Crystal; Symmetry; Theory; Remark; Result
Tm3ZrAg3Ge3Pt3; I-4; ML-r²SCAN; -; interband ε2 (3 eV) 15.0
P8Bi92 metallic glass; -; ML-r²SCAN+rVV10; a learned potential made the glass; mean bond length 2.930 Å
YPtZn3 intermetallic; P21/m; ML-r²SCAN; -; vibrational free energy (1000 K) -459 meV/atom
silver palladium chromium oxide Ag2PdCr2O6; C2/m; ML-r²SCAN+U; -; net moment 0.000 μB per atom
Y2NiRh; Amm2; ML-r²SCAN; -; states at the Fermi level 0.575 per eV per atom
Th9O10Te8; I4/mmm; ML-r²SCAN; -; hole density of states mass 1.55 m_e
Cs2PbSnBi2; P212121; ML-r²SCAN; -; volume 46.7 Å³ per atom
zirconium iron nickel phosphide Zr3Fe6Ni20P18; Pnma; ML-r²SCAN; -; width of hyperbolic range 0.000 eV